ML-r²SCAN with hybrid band edges gives a film of a-TaO1.52N0.65 on Si (remark: a learned potential made the glass; this method failed a lab check) an electron barrier of 0.21 eV.
ML-r²SCAN with hybrid band edges gives a film of a-Hf0.7Zr0.3O1.45N0.36 on WSe2 monolayer (remark: a learned potential made the glass; this method failed a lab check) an electron barrier of 1.17 eV.